Estimated by a model fitted to DFT

CaCu5-type YCo5(10-10)/rhombohedral Ga2O3(01-12) junction / ML-r2SCAN+rVV10 (remark: this method failed a lab check: work of separation) / work of separation W_sep 2.38 J/m²
orthorhombic Ta5B6(010)/tetragonal Ca2ZnN2(001) junction / ML-r2SCAN+rVV10 (remark: this method failed a lab check: work of separation) / work of separation W_sep 1.56 J/m²
orthorhombic HfSi(210)/hexagonal ZnO(10-10) junction / ML-r2SCAN+rVV10 (remark: this method failed a lab check: work of separation) / work of separation W_sep 1.94 J/m²
TiSi2(010) (Cmcm)/orthorhombic YGe3(010) junction / ML-r2SCAN+rVV10 / work of separation W_sep 2.91 J/m²